compound, symmetry, theory, real part of the dielectric function at 633 nm
ordered Hf0.5Ti0.5Al, Cmmm, ML-DFT-r2SCAN, -0.6
LaPt2GeBi, P21/m, ML-DFT-r2SCAN, 0.6
CrFe2Mg, Cmmm, ML-DFT-r2SCAN, -1.7
Mn2AlV6In3, C2/m, ML-DFT-r2SCAN, 10.6
Ca2Pt2Mg, P6/mmm, ML-DFT-r2SCAN, -2.5
Ir3Pt2P2, C2/c, ML-DFT-r2SCAN, 3.0
Ir5In7, I4mm, ML-DFT-r2SCAN, -2.0
CuSc4S2, R-3m, ML-DFT-r2SCAN, -2.2